Machine-learning estimates, not calculations

| formula | theory | remark | W$_{sep}$ [J/m^2] |
|---|---|---|---|
| hexagonal Ti$_3$Al (0001) on a cubic Cu$_2$O (111) substrate | surrogate r2SCAN+rVV10 | this method failed a lab check: work of separation | 4.4 |
| P42/mnm CoGa3(001) on Fm-3m NiO(100) | surrogate r2SCAN+rVV10 | this method failed a lab check: work of separation | 1.13 |